BaMg2Al9 in R-3m by ML-r2SCAN meta-GGA => volume-specific absorption cross-section σ<sub>abs</sub>/V of a small sphere in H₂O (400–700 nm) 7.54 μm²/μm³
Cu<sub>2</sub>ZnNiY<sub>4</sub> in R-3m, #166 by ML-r2SCAN meta-GGA => volume-specific absorption cross-section σ<sub>abs</sub>/V of a small sphere in H₂O (400–700 nm) 23.9 μm²/μm³
ZrRu4B in P6/mmm by ML-r2SCAN meta-GGA => volume-specific absorption cross-section σ<sub>abs</sub>/V of a small sphere in H₂O (400–700 nm) 10.1 μm²/μm³
GeTe<sub>7</sub>As<sub>8</sub>Pt<sub>7</sub> in P1, #1 by ML-r2SCAN meta-GGA => volume-specific absorption cross-section σ<sub>abs</sub>/V of a small sphere in H₂O (400–700 nm) 9.2 μm²/μm³
Ga2Pt2Zn in P4/mbm by ML-r2SCAN meta-GGA => volume-specific absorption cross-section σ<sub>abs</sub>/V of a small sphere in H₂O (400–700 nm) 15.2 μm²/μm³
Sc<sub>5</sub>Si<sub>2</sub>Bi<sub>2</sub> in Cmce, #64 by ML-r2SCAN meta-GGA => volume-specific absorption cross-section σ<sub>abs</sub>/V of a small sphere in H₂O (400–700 nm) 14.5 μm²/μm³
Zn<sub>2</sub>V in Cmcm, #63 by ML-r2SCAN meta-GGA => volume-specific absorption cross-section σ<sub>abs</sub>/V of a small sphere in H₂O (400–700 nm) 10.8 μm²/μm³
Mg<sub>2</sub>SeIn in Fm-3m, #225 by ML-r2SCAN meta-GGA => volume-specific absorption cross-section σ<sub>abs</sub>/V of a small sphere in H₂O (400–700 nm) 18.0 μm²/μm³